These calculated values have been blurred a little, so none is exact

silicon, gold in place of one silicon atom next to gallium substituting for silicon | approximate HSE06 | binding energy when E_F lies at mid-gap: 0.67 eV
4H-SiC, F atom occupying a C site paired with Si at a C site | approximate HSE06 | neutral binding energy: 1.9 eV
α-Al2O3, Zr-on-Al substitution as a nearest neighbour of Cl occupying one O site | approximate HSE06 (remark: Cl_O–Zr_Al(-1) has rearranged away from the named sites; the host may rearrange around Cl_O–Zr_Al(-1)) | binding energy (attraction positive) for Cl_O(+1) + Zr_Al(-1) + e⁻ → Cl_O–Zr_Al(-1): 2 eV
monoclinic HfO2, interstitial F next to interstitial H | approximate HSE06 (remark: F_i–H_i can rearrange into a lower defect; F_i can rearrange into a lower defect) | binding energy (positive if they attract) (Fermi level at the conduction band's bottom): -0.06 eV